ML estimates (not simulated directly):

YOS (space group P1)
functional: ML-r²SCAN+rVV10
κph,min: 1.1 W/m-K

CuZnGaSe3 (space group Cm, No. 8)
functional: ML-r²SCAN shifted to the HSE06 gap
photon energy hν at the 10 per micron onset of direct absorption: 2.7 eV

Ca2Pd6SnP (space group R-3m, No. 166)
functional: ML-r2SCAN meta-GGA
interband contribution to ε2 at 1.25 eV: 19

C8H10O8Nb2Pa (space group P21/c)
functional: ML-r²SCAN+rVV10 shifted to the HSE06 gap
Δn(589 nm): 0.24